A machine-learned model estimated all of the following values to approximate the stated functional; they are not calculations or measurements. Some random noise has been added.

For the NiGe/Ge(001) heterointerface hosting a single B interstitial (remark: an idealized interface), the estimated r2SCAN energy of segregation (dopant at the optimal interface site minus dopant in the semiconductor) is -2.77 eV.
For reference, the estimated r2SCAN segregation energy (minimum dopant energy over interface sites minus its energy within the semiconductor) for substitutional N at the ZrNi3/Si(001) interface (remark: an idealized interface) is about -3.0 eV.
This section concerns an interface holding 1.08 ML of Cr between Mg(0001) and NbC(001) (rock salt structure) (remark: this method has passed no lab check, and failed one on pairs that react), whose relaxed interfacial work of separation in estimated r2SCAN+rVV10 is 2.63 J/m².
The solute segregation energy (energy with the dopant at its preferred interface site less that with it in the semiconductor) that estimated r2SCAN assigns to an extra Ta atom between lattice sites at the buried interface of Cu-covered Si(110) (remark: an idealized interface) is about -2.0 eV.
For the stepwise interstitial binding energy for the vacancy-dopant cluster SeV in silicon with a single Ag interstitial attached (remark: all defects neutral), the estimated HSE06 value is about 4.1 eV.
For the defect binding energy (pair and separate parts all uncharged, positive means bound) for a single Pd interstitial next to a single Nb interstitial in β-Si3N4, the estimated HSE06 value is 2.18 eV.
Applied to one Co atom in an interstitial position at the interface of Ge(111) with an overlayer of ZrSi2 (remark: an idealized interface), estimated r2SCAN gives the interface segregation energy as -1.9 eV.
Our estimated HSE06 estimate of the binding energy for a complex of the Nb interstitial and vanadium occupying one Zn site at nearest-neighbour separation in wurtzite ZnO (remark: all defects neutral) is about 0.45 eV.
We report the estimated HSE06 pairing energy (isolated neutral defects minus neutral pair, positive if bound) for Cr on the Ge sublattice with F at a site normally held by Si as its nearest neighbour in SiGe as about 1.8 eV.
Using estimated HSE06, we find that the pairing energy (isolated neutral defects minus neutral pair, positive if bound) for the nearest-neighbour configuration of Pd occupying one Si site and one Ni atom in an interstitial position in Si is about 1.77 eV.
The predicted relaxed separation energy per unit area for the Ag(111)/Mo-ended CuAl2-type Mo2B(001) boundary decorated with an amount of Ti equivalent to 1 ML (remark: not checked against measurements), using estimated r2SCAN, is 2.7 J/m².
The estimated HSE06 prediction for the neutral-pair binding energy of the vanadium interstitial adjacent to one F atom in place of a host O atom in InGaZnO4 (P2/m) is -0.6 eV.
Checked the estimated HSE06 total cluster binding energy for a vacant site bordered by three P and one Be in substitutional positions in Ge (remark: all defects neutral) and got 5.03 eV.
Next is an overlayer of Cu(001) on corundum-type Al2O3(11-20) with 4.2e14 F atoms per square centimetre at the buried interface (remark: this method failed a lab check: a work of adhesion's change between two substrates), where estimated r2SCAN+rVV10 puts the relaxed separation work (lower of the values for leaving the impurity on the film or on the substrate) at about 2.0 J/m².
